| Compound | Symmetry | Case | Theory | Remark | Result |
|---|---|---|---|---|---|
| Al2TeSe2(110) | No. 109 | - | ML-r2SCAN+rVV10 | - | ionization energy 5.66 eV |
| amorphous P30Al31Si20Ge19 oxynitride with 6% N | - | - | ML-r2SCAN+rVV10 | a learned potential made the glass | formation energy -2.51 eV/atom |
| film of crystalline WZn on a-HfO2 | - | - | ML-r²SCAN | a learned potential made the glass | unrelaxed work of separation 2.35 J/m² |
| TaTiTe4 | Pmn21 | - | ML-r2SCAN+rVV10 | - | plasma frequency 2.39 eV |
| KTl2Zn2F7 | No. 139 | at 300 K | ML-r²SCAN | - | isotopically pure lattice thermal conductivity 1.14 W/(m K) |
| Sr3CaSn2S8 | No. 147 | - | ML-HSE06+D3 | - | estimated band gap 3.24 eV |
| non-crystalline 35.1Al2O3·44.6HfO2·20.3SrO | - | - | ML-r2SCAN+rVV10 | a learned potential made the glass | formation energy -3.44 eV/atom |
| Ni27OSe26(311) | No. 216 | - | ML-r²SCAN | - | surface energy 0.61 J/m2 |
| ScSn21BiTe24S2(113) | No. 99 | - | ML-r2SCAN+rVV10 | - | work function 4.46 eV |
| Sr2NdAlO5 | No. 4 | at 300 K | ML-r²SCAN | - | isotopically pure lattice thermal conductivity 1.36 W/(m K) |
| R-3m PtCoO2(0001) on Pmn21 Te2SO7(110) | - | - | ML-r2SCAN+rVV10 | this method failed a lab check | work of separation 2.05 J/m² |
| H-terminated diamond (110) with a Hf2Au overlayer | - | - | ML-r²SCAN | - | interface energy 0.73 J/m² |
| La3Te2Ni9 | No. 71 | Te_Ni–Ni_Te double antisite, charge: 0 | ML-r²SCAN | - | energy to exchange two nearby atoms 1.99 eV |
| Tl (0001) on a SrO-ended SrTiO3 (001) substrate | - | - | ML-r2SCAN+rVV10 with HSE06 band edges | - | electron barrier 1.08 eV |
| Ag2FeSnS4 | No. 7 | at 300 K | ML-r²SCAN | - | isotopically pure lattice thermal conductivity 0.76 W/(m K) |
| SiAs4O12 | No. 65 | - | ML-HSE06 | - | electronic permittivity 3.75 |
| K4CuNiP3S12 | P-1 | - | ML-r2SCAN+rVV10 | - | bulk modulus 18.6 GPa |
| Cs3K9Te4S2 | No. 12 | - | ML-r2SCAN+rVV10 | - | bulk modulus 15.5 GPa |
| hexagonal CaTa4O11 (11-22) covered by cubic HfN (100) | - | - | ML-r2SCAN+rVV10 with HSE06 band edges | this method failed a lab check | electron barrier 0.58 eV |
| SrCaSi2P4 | No. 82 | - | ML-r²SCAN | - | shear modulus 24.5 GPa |
| Pd7Sb(331) | No. 225 | - | ML-LDA | - | surface energy 1.82 J/m2 |
| Ba2InBiTe5 | No. 62 | - | ML-r2SCAN+rVV10 | without LO-TO splitting | highest zone-center phonon frequency 184 cm-1 |
| Zr2Co | I4/mcm | (110) surface | ML-r²SCAN | - | work function 3.33 eV |
| non-crystalline 32.5B2O3·35.8SiO2·31.8CaO | - | - | ML-r2SCAN+rVV10 | a learned potential made the glass | density 2.42 g/cm³ |